{"formula": "LaZn5–c-BN (001) interface", "xc": "ML-r2SCAN with HSE06 band edges", "remark": "this method failed a lab check", "Schottky barrier height for electrons [eV]": 3.31}
{"formula": "calcium stannate/SrTi0.25Hf0.75O3 heterojunction (substrate: SrTiO3(001))", "xc": "an ML model of a dielectric-dependent hybrid + spin-orbit coupling", "remark": "this method failed a lab check", "CBM of SrHf0.75Ti0.25O3 relative to CaSnO3 [eV]": 0.31}
{"formula": "monoclinic AgMgAlSe3", "sg": "Cc", "case": "(010) slab", "xc": "ML-r2SCAN+rVV10", "VBM depth below vacuum [eV]": 6.03}
{"formula": "indium monoselenide (0001) (P-6m2) covered by trigonal platinum diselenide (0001)", "xc": "ML-r2SCAN+rVV10 with HSE06 band edges", "remark": "this method failed a lab check", "Schottky barrier height for electrons [eV]": 0.29}
{"formula": "orthorhombic LaSr7Ca5", "sg": "Imm2", "xc": "ML-r2SCAN meta-GGA", "formation energy per atom [eV/atom]": 0.04}
{"formula": "triclinic Bi24O37", "sg": "P1", "xc": "ML-r2SCAN meta-GGA", "high-frequency dielectric constant ε∞": 5.66}
{"formula": "monoclinic Tm4B6O15", "sg": "P2", "xc": "ML-PBE0", "high-frequency dielectric constant ε∞": 3.18}
{"formula": "cubic GdTa4O", "sg": "F-43m", "xc": "ML-r2SCAN meta-GGA", "estimated band-gap energy [eV]": 0.00}
{"formula": "AgLiMnGeS4", "sg": "I-4", "case": "Ag on Mn's site, in the growth that favours it most", "xc": "ML-r2SCAN with HSE06 band edges", "remark": "further charges may be stable", "E_form (EF at midgap) [eV]": 0.12}
{"formula": "CuPtSe4", "sg": "P2/m", "xc": "ML-DFT (PBEsol)", "room-temperature resistivity [uOhm cm]": 46}
{"formula": "Tl9Fe2Rh3O22", "sg": "Pmm2", "xc": "ML-r2SCAN meta-GGA", "formation energy per atom [eV/atom]": -0.95}
{"formula": "SrTa2O6", "sg": "Pnma", "case": "Sr migration by the interstitial mechanism, charge: 2, path: the easiest", "xc": "ML-r2SCAN on a learned potential's paths", "migration energy ΔEm [eV]": 3.77}